Estimated by a model fitted to DFT

I4/mmm Pt2Si(100) on P-6m2 NbN(10-10) by ML-r²SCAN+rVV10 -> work of separation 1.62 J m⁻²
Co(0001) bonded to W-ended WC(0001) by ML-r²SCAN+rVV10 (remark: this method has passed no lab check, and failed one on pairs that react) -> work of separation 5.42 J m⁻²